At the ML-r2SCAN+U level, NiTi11O24 (space group C2/m) shows a predicted energy gap of 1.01 eV.
According to ML-r2SCAN+rVV10, γ-orthorhombic B has a predicted energy gap of 1.50 eV.